compound, space group, functional, total (electronic + ionic) dielectric constant
SrLaFeTiO₆, Pc, ML-r2SCAN+U and HSE06, 50.4
Ba5Y8Ge4O21, I4/m, ML-r2SCAN+U and HSE06, 22.8
LaGdFe₄Bi₂O₁₂, P4̄2₁m, ML-r2SCAN+U and HSE06, 48.9
KRbNaAsPSe₈, P4bm, ML-r2SCAN+U and HSE06, 8.1
RbTlCdSe₃, Cc, "ML-r2SCAN+rVV10, with HSE06's ε∞", 11.2
BaPdF₆, R3̄, ML-DFT (r2SCAN), 7.4
As₂PO₆F₁₅, C2/m, ML-r2SCAN+rVV10 and HSE06, 3.95
BaTi(AlO₃)₂, R3̄, ML-r2SCANh, 14.0
Er₂MnCoW₄O₁₆, C2, ML-DFT (r2SCAN), 18.5
Ra2CrNbO6, Fm-3m, "ML-r2SCAN+U, with HSE06's ε∞", 27.2
CaH2, Pnma, ML-DFT (r2SCAN), 10.7
Sr2Pr2O5, R-3m, ML-DFT (r2SCAN), 20.4
Ba₃La₇Er₃Se₁₂S₆, P1̄, ML-DFT (r2SCAN), 16.4
C₁₈H₃₂N₄O₄, P1̄, ML-r2SCAN and r2SCAN+rVV10, 3.69
LiCoSi₂As₄, I4̄, ML-r2SCANh, 15.0
SrAl₂O₄, C2, ML-hybrid DFT (HSE06), 10.0
Ca₂MgO(O₂)₂, I4/mmm, ML-DFT (r2SCAN), 14.5
ilmenite-type MgMnO₃, -, ML-r2SCAN+U and HSE06, 12.0
AlGa₂BN₄, Cmc2₁, ML-r2SCAN and r2SCAN+rVV10, 9.9
Co₂In₂GeO₈, C2/m, ML-r2SCANh, 10.9
Mg₇UAgSe₃S₇, P1, ML-r2SCAN and r2SCAN+rVV10, 11.7
NiPSe₃, C2/m, ML-r2SCAN+rVV10 and PBEsol+U, 11.9
AgAlTi₂O₆, P3̄m1, ML-DFT (r2SCAN), 29.9
Ga₇Ti₈RuF₄₈, P1̄, ML-r2SCAN+U and HSE06, 6.9
Mg8Mn3O11, R-3m, "ML-r2SCAN+U, with HSE06's ε∞", 12.0
Y₅Mo₄Au₃O₁₇, P2₁, ML-DFT (r2SCAN), 17.5
BaAl₄Sb₂O₁₂, I4/m, ML-DFT (r2SCAN), 11.2
NaTl₂Sr(BO₃)₃, R3, ML-DFT (r2SCAN), 13.0
ordered AgTa₀.₅Nb₀.₅O₃, R3, ML-DFT (r2SCAN), 56.2
YGaO₂S, P4mm, ML-DFT (r2SCAN), 12.1
ZnCu₂SnSe₄, Ama2, ML-r2SCAN and r2SCAN+rVV10, 13.6
PbHfGeO₅, C2/c, ML-PBEsol+U, 37.0